ML estimates for possibly hypothetical materials.

amorphous SiO2/HfO2 with an oxide layer of 75% Tl and 25% Ga was studied in ML-r2SCAN (remark: a learned potential made the glass; this method failed a lab check; the HfO2 is largely crystalline), where its shift in threshold voltage equals -1.036 V.